All results below come from a machine-learned surrogate that estimates what the named method would give; none is a calculation or measurement. Some random noise has been added.

For the defect in Ge (Fd-3m) made by adding one vanadium atom in an interstitial position to a vacancy whose nearest neighbours include four Te (remark: all defects neutral), the interstitial-to-cluster binding energy expected from ML-HSE06 is 1.20 eV.
The sequential binding energy (energy with which the preformed neutral cluster holds one further neutral interstitial) for the complex formed when the Na interstitial joins a vacancy whose nearest neighbours include two Ga in silicon, according to ML-HSE06, is 2.6 eV.
The neutral complex binding energy obtained with ML-HSE06 for substitutional Nb immediately neighbouring Mo at a site normally held by Ge in germanium is about 2.0 eV.
For substitutional Ga adjacent to the B_i defect in germanium, the ML-HSE06 binding energy (drop in energy from two distant neutral defects to one neutral pair) is about 0.9 eV.
The ML-HSE06 data give the binding energy for a complex of substitutional Hf on the Si site and one Li atom in an interstitial position at nearest-neighbour separation in SiGe (F-43m) (remark: all defects neutral) as about 0.92 eV.
Within the ML-HSE06 approximation, the total binding energy (fully separated minus clustered, neutral charge states throughout) for a complex of one vacancy and one Zn and one B on adjoining lattice sites in Si takes the value about 2.69 eV.
If you need the pairing energy (isolated neutral defects minus neutral pair, positive if bound) for the nearest-neighbour pair of P at a site normally held by Si and one Fe atom in an interstitial position in silicon, ML-HSE06 gives about 0.5 eV.
Note on the vanadium interstitial trapped by a vacancy whose nearest neighbours include two Si in germanium: interstitial binding energy (relative to the existing neutral cluster and a distant neutral interstitial, positive if bound) with ML-HSE06 is about 4.1 eV.
The ML-HSE06 data give the total binding energy (fully separated minus clustered, neutral charge states throughout) for a vacant site bordered by two Be in substitutional positions in Si as 3.5 eV.
Checked the ML-HSE06 pair binding energy for Sc on a host lattice site and Ge on the Si sublattice on neighbouring sites in silicon (remark: all defects neutral) and got 0.23 eV.
This section concerns the defect in germanium made by adding the Cr interstitial to a dopant-vacancy complex of composition Mg3V (remark: all defects neutral), whose interstitial-to-cluster binding energy in ML-HSE06 is 2.50 eV.
Method: ML-HSE06; property: total binding energy (energy released on assembling the neutral cluster from isolated neutral defects); structure: the dopant-decorated vacancy Be3V in germanium; value: 2.2 eV.
As for the Ga2V complex in Si after capturing interstitial Zr (remark: all defects neutral), the interstitial-to-cluster binding energy with ML-HSE06 comes out at 2.30 eV.
